Learned estimates of DFT results for known or invented materials

We ran ML-HSE06 with spin–orbit coupling on Al0.4375Ga0.5625Sb/AlAs0.0625Sb0.9375 on InAs(110) (remark: this method failed a lab check) and found that its electron barrier from the first layer into the second is 0.1 eV.
When Ta6Cr9Fe3Tc2Mo (Amm2) is calculated with ML-r2SCAN, the shear modulus is 104 GPa.
When Cr4Mg3Sb (R-3m) is calculated with ML-r2SCAN, the bulk modulus is 65 GPa.
When the interface of LaAl0.75Sc0.25O3 with PbTiO3 on YLuO3(001) is calculated with an ML model of a dielectric-dependent hybrid with spin–orbit coupling (remark: this method failed a lab check), the electron barrier from the first layer into the second is -2.5 eV.
When Mo(110)/Ti-terminated PbTiO3(100) (tetragonal perovskite type) is calculated with ML-r2SCAN+rVV10 (remark: this method failed a lab check), the work of separation is 2.2 J/m².
When MnSrLiF6 (P-31c) (at 300 K) is calculated with ML-r2SCAN+U, the isotopically pure lattice thermal conductivity is 1.7 W/(m K).
We ran ML-r2SCAN+rVV10 on Pnma Ca2SiO4(010) on Pm-3m TlCl(110) (remark: this method failed a lab check) and found that its work of separation is 0.9 J/m².
When In2Be3PoTe4S (C2/c) is calculated with ML-r2SCAN and r2SCAN+rVV10, the static dielectric constant is 12.